According to ML-r2SCAN+rVV10, Si0.68Hf0.32O0.88N0.75 glass (remark: a learned potential made the glass) has a formation energy of -2.23 eV/atom.
At the ML-r2SCAN+rVV10 level, Te63Ge15Si14As8 glass (remark: a learned potential made the glass) shows a formation energy of 0.05 eV/atom.
According to ML-r2SCAN+rVV10, MgO-B2O3-ZnO glass (molar ratio 81.7:7.5:10.8) (remark: a learned potential made the glass) has a formation energy of -2.70 eV/atom.
At the ML-r2SCAN+rVV10 level, HfO2-Ta2O5-SiO2 glass (molar ratio 85.3:5.3:9.5) (remark: a learned potential made the glass) shows a formation energy of -3.58 eV/atom.
At the ML-r2SCAN+rVV10 level, amorphous Sb32Mg12Si56 (remark: a learned potential made the glass) shows a formation energy of 0.10 eV/atom.
According to ML-r2SCAN+rVV10, amorphous Si75B18Al7 oxide (remark: a learned potential made the glass) has a formation energy of -2.91 eV/atom.
According to ML-r2SCAN+rVV10, Al2O3-B2O3-SiO2-SrO glass (molar ratio 37.4:15.3:26:21.4) (remark: a learned potential made the glass) has a formation energy of -3.07 eV/atom.
According to ML-r2SCAN+rVV10, B18C5H15Si62 glass (2.255 g/cm3) (remark: a learned potential made the glass) has a formation energy of 0.26 eV/atom.
At the ML-r2SCAN+rVV10 level, HfO2-MgO-TiO2 glass (molar ratio 59:24:17) (remark: a learned potential made the glass) shows a formation energy of -3.52 eV/atom.
According to ML-r2SCAN+rVV10, Ge64S22Ga14 glass (remark: a learned potential made the glass) has a formation energy of -0.07 eV/atom.
According to ML-r2SCAN+rVV10, MgO-La2O3 glass (molar ratio 84.4:15.6) (remark: a learned potential made the glass) has a formation energy of -3.08 eV/atom.
According to ML-r2SCAN+rVV10, In2O3-MgO-SnO2 glass (molar ratio 20.5:41:38.6) (remark: a learned potential made the glass) has a formation energy of -2.08 eV/atom.
At the ML-r2SCAN+rVV10 level, amorphous Si65La35 oxynitride with 17% N (remark: a learned potential made the glass) shows a formation energy of -2.94 eV/atom.
At the ML-r2SCAN+rVV10 level, Ge81Ga19 glass (remark: a learned potential made the glass) shows a formation energy of 0.15 eV/atom.
According to ML-r2SCAN+rVV10, Al2O3-SiO2-In2O3 glass (molar ratio 56.3:31.9:11.8) (remark: a learned potential made the glass) has a formation energy of -2.93 eV/atom.
According to ML-r2SCAN+rVV10, Si0.56Nb0.28B0.16O0.82N0.82 glass (remark: a learned potential made the glass) has a formation energy of -1.87 eV/atom.
At the ML-r²SCAN level, Co54Fe41B5 glass (remark: a learned potential made the glass) shows a formation energy of 0.06 eV/atom.
According to ML-r2SCAN+rVV10, SiO2-SnO2-WO3-In2O3 glass (molar ratio 38:33.7:19.6:8.7) (remark: a learned potential made the glass) has a formation energy of -2.23 eV/atom.
According to ML-r2SCAN+rVV10, Si0.63Ca0.21B0.16O0.87N0.56 glass (remark: a learned potential made the glass) has a formation energy of -2.23 eV/atom.
At the ML-r2SCAN+rVV10 level, La2O3-Ta2O5-Bi2O3 glass (molar ratio 62:32:6) (remark: a learned potential made the glass) shows a formation energy of -3.45 eV/atom.
According to ML-r2SCAN+rVV10, As52W18B17S13 glass (remark: a learned potential made the glass) has a formation energy of -0.12 eV/atom.
At the ML-r2SCAN+rVV10 level, Ge46S22Se21Si11 glass (remark: a learned potential made the glass) shows a formation energy of -0.15 eV/atom.
According to ML-r²SCAN, W78Ti18Co4 glass (remark: a learned potential made the glass) has a formation energy of 0.32 eV/atom.
According to ML-r2SCAN+rVV10, amorphous Ti38Y33Si29 oxide (remark: a learned potential made the glass) has a formation energy of -3.42 eV/atom.